Surrogate-model predictions for possibly hypothetical materials (not calculations):

Task: estimate the ML-r2SCAN result for the (01-1) surface plane of Ni9O10 (space group P-1, no. 2).
Answer: meta-GGA (r2SCAN) adsorption energy for *H -0.83 eV

Q: What does an ML model of the study of adsorption in HSE06 (starting from r²SCAN's structures) give for the (0001) surface of MgPd6Si4 (space group R-3m)?
A: The HSE06 ΔE_ads(H) is -0.18 eV.

Q: What does an ML model of the study of adsorption in HSE06 (starting from r²SCAN's structures) give for the (101) surface plane of Pd2Nb (space group Immm, no. 71)?
A: The HSE06 ΔE_ads(H) is -0.67 eV.

Q: What does ML-RPBE give for the (332) surface plane of Bi3Sr4 (space group I-43d, no. 220)?
A: The E_ad of H using RPBE is 0.20 eV.

Q: What does an ML model of the study of adsorption in HSE06 (starting from r²SCAN+rVV10's structures) give for the (010) surface plane of Sn9Sr2Ge21Te32 (space group Cc, no. 9)?
A: The HSE06 ΔE_ads(O) is 0.75 eV.

Task: estimate the ML-r2SCAN result for the (113) surface of Pt5SnGe (space group P4/mmm).
Answer: meta-GGA (r2SCAN) adsorption energy for *O 0.97 eV

Q: What does an ML model of the study of adsorption in HSE06+D4 (starting from r²SCAN's structures) give for the (111) surface of Ni21B6Bi2 (space group Fm-3m)?
A: The HSE06+D4 adsorption energy of oxygen is 0.15 eV.

Q: What does ML-RPBE give for the (001) surface of Ti6RhPd9 (space group P4/mmm)?
A: The E_ad of H using RPBE is -0.21 eV.

Task: estimate the ML model of the study of adsorption in HSE06+D4 (starting from r²SCAN's structures) result for the (110) surface plane of ZnRhNiMg (space group F-43m, no. 216).
Answer: E_ads of CO (HSE06+D4) -2.57 eV

Task: estimate the ML model of the study of adsorption in HSE06 (starting from r²SCAN's structures) result for the (110) surface plane of Ga3AgPt4Y2 (space group P-4m2, no. 115).
Answer: HSE06 ΔE_ads(O) -0.75 eV

Q: What does ML-RPBE give for the (0001) surface plane of SnIn2Ca2 (space group P-3m1, no. 164)?
A: The COOH adsorption energy (RPBE) is -1.11 eV.

Q: What does ML-RPBE give for the (0001) surface plane of Be17Hf2 (space group R-3m, no. 166)?
A: The E_ad of H using RPBE is -0.82 eV.

Q: What does ML-RPBE give for the (111) surface plane of ZrGe7 (space group Fm-3m, no. 225)?
A: The E_ad of S using RPBE is -0.77 eV.

Task: estimate the ML model of the study of adsorption in HSE06 (starting from r²SCAN's structures) result for the (0001) surface plane of Fe3TcNi3B4Pt (space group R3m, no. 160).
Answer: HSE06 ΔE_ads(H) -0.50 eV

Q: What does an ML model of the study of adsorption in HSE06+D4 (starting from r²SCAN+rVV10's structures) give for the (010) surface plane of InHgAgSe3 (space group Pca21, no. 29)?
A: The E_ads of CO (HSE06+D4) is -0.22 eV.

Task: estimate the ML-RPBE result for the (010) surface of Ti2IrIn5 (space group Cmcm).
Answer: E_ad of H using RPBE 0.17 eV

Task: estimate the ML-RPBE result for the (0001) surface plane of PdTc3 (space group P63/mmc, no. 194).
Answer: CO adsorption energy (RPBE) -1.57 eV

Task: estimate the ML-BEEF-vdW, on RPBE's structures result for the (11-20) surface plane of Al2CoFe4 (space group R-3m, no. 166).
Answer: E_ads(S) from BEEF-vdW -2.23 eV

Q: What does ML-RPBE give for the (101) surface plane of RuGe2 (space group Pnnm, no. 58)?
A: The E_ad of H using RPBE is -0.11 eV.

Task: estimate the ML-RPBE result for the (0001) surface plane of LaSb26MnSe18S3 (space group R3, no. 146).
Answer: E_ad of H using RPBE 0.46 eV

Task: estimate the ML-r2SCAN result for the (110) surface plane of PtAg8Y2Pm14 (space group F-43m, no. 216).
Answer: E_ads of CO (r2SCAN) -2.91 eV

Q: What does ML-r2SCAN give for the (001) surface plane of SnCuPd2 (space group Pmma, no. 51)?
A: The meta-GGA (r2SCAN) adsorption energy for *O is 1.43 eV.

Task: estimate the ML model of the study of adsorption in HSE06 (starting from r²SCAN's structures) result for the (112) surface plane of BePdTa (space group Cmcm, no. 63).
Answer: ΔE_ads(H2O) at the HSE06 level -0.94 eV

Q: What does ML-RPBE give for the (110) surface of Ba2Al2Te5 (space group Pc)?
A: The E_ad of H using RPBE is 0.87 eV.

Task: estimate the ML-RPBE result for the (11-20) surface of LiMnTe2 (space group P3m1).
Answer: E_ad of H using RPBE 0.35 eV

Task: estimate the ML-BEEF-vdW, on RPBE's structures result for the (011) surface of Na2P5N8 (space group P2/m).
Answer: E_ads(O) from BEEF-vdW 0.50 eV

Q: What does ML-RPBE give for the (102) surface plane of AlZr2Si3 (space group Amm2, no. 38)?
A: The E_ad of H using RPBE is -0.73 eV.

Q: What does an ML model of the study of adsorption in HSE06+D4 (starting from r²SCAN+rVV10's structures) give for the (0001) surface plane of Ni2AgSe3 (space group P-3m1, no. 164)?
A: The E_ads of CO (HSE06+D4) is -0.54 eV.

Task: estimate the ML-RPBE result for the (010) surface plane of GaNbSi (space group Cmcm, no. 63).
Answer: E_ad of H using RPBE 0.04 eV

Task: estimate the ML-RPBE result for the (130) surface of C11H6O3 (space group C2/c).
Answer: E_ad of H using RPBE 0.33 eV

Q: What does ML-r2SCAN give for the (001) surface plane of RuSm2 (space group Pnma, no. 62)?
A: The meta-GGA (r2SCAN) adsorption energy for *F is -2.89 eV.

Q: What does ML-r2SCAN give for the (0001) surface plane of InSbSe (space group R-3m, no. 166)?
A: The meta-GGA (r2SCAN) adsorption energy for *H is 1.37 eV.